## HfFeGa5 (space group P4/mmm), (100) surface
ML-DFT-r2SCAN results
half the trace of the surface stress tensor (tensile positive): 2.29 N/m

## monoclinic Ba3MoN4 (11-1) surface (space group C2/c)
ML-DFT-r2SCAN results
half the trace of the surface stress tensor (tensile positive): 0.62 N/m